These calculated values have been blurred a little, so none is exact

approximate HSE06 predicts that the N_O substitutional defect paired with substitutional Ta on the Hf site at nearest-neighbour distance in baddeleyite-type HfO2 has a defect-pair binding energy for N_O(-1) + Ta_Hf(+1) → N_O–Ta_Hf(0) of 0.84 eV.
approximate HSE06 predicts that substitutional N on the O site in the first coordination shell of a single In atom replacing Ga in beta-Ga2O3 (C2/m) (remark: In_Ga–N_O(+5) can rearrange into a lower defect; the host may rearrange around In_Ga–N_O(+5); In_Ga–N_O(+5) may not be converged) has a binding energy (positive if they attract) (In_Ga(0) + N_O(+4) + h⁺ → In_Ga–N_O(+5)) of -1.63 eV.